TiSbPd4 (space group P4/mmm); ML-r²SCAN; bulk over shear modulus: 3.84
K4BePdSe4 (space group I-4); ML-HSE; estimated least direct gap: 1.84 eV
La4CoZn2 (space group C2/m); ML-r²SCAN; spin polarisation at Fermi level: 2 %
Y2Ni2In (space group Cmmm); ML-r²SCAN; absorption of a small sphere in water (400 to 700 nm): 19.4 μm²/μm³
Ba5PdAg2O (space group Cmc21); ML-r²SCAN; states at Fermi level: 0.510 per eV per atom
Ba3Sr7Zn3InAu2 (space group P-1); ML-r²SCAN; interband ε2 (1 eV): 29.4
Mn13Si2 (space group P-1); ML-r²SCAN; elastic constant (C66): 82.3 GPa
Dy2ZrO5 (space group Pnma); ML-r²SCAN; vibrational free energy (100 K): 59.2 meV/atom
La2RhSn5 (space group Cmcm); ML-r²SCAN; colour CIELAB (L*): 79.5
Zr7Ir2Te2 (space group Imm2); ML-r²SCAN; spin polarisation of current: 16 %
CsNa11MoNb3O16 (space group C2), neutral vacant O site (Va_O); ML-r²SCAN; change of the net moment by a vacancy: 1.099 μB
Sr2V2TeSe3 (space group C2), at 300 K; ML-r²SCAN; frequency below which heat is carried (50%): 40.7 cm-1